Surrogate-model predictions

{"compound": "Cu₃PSe₄(110) with a ZrH₂(112) overlayer", "method": "surrogate r2SCAN+rVV10", "remark": "this method failed a lab check: work of separation", "W_sep [J m⁻²]": 1.46}
{"compound": "R-3m MoB2(10-14) on Fm-3m Cs2GeF6(111)", "method": "surrogate r2SCAN+rVV10", "remark": "this method failed a lab check: work of separation", "W_sep [J m⁻²]": 0.53}